Estimates for ideal, clean interfaces

{"formula": "Nb3Sn(110)/Yb(110) junction", "xc": "surrogate r²SCAN+rVV10", "work of separation W_sep [J/m^2]": 2.4}